Cs5H3Br2 (space group C2/m) was studied in ML-HSEsol (remark: without LO-TO splitting), where its highest phonon wavenumber at q = 0 (without LO–TO splitting) equals 784 1/cm.
Within an ML model of the study of adsorption in HSE06 (starting from r2SCAN's structures), the (123) face of Sc3Zn11 (space group Immm) is found to have an adsorption energy E_ads of O at the HSE06 level of -1.90 eV.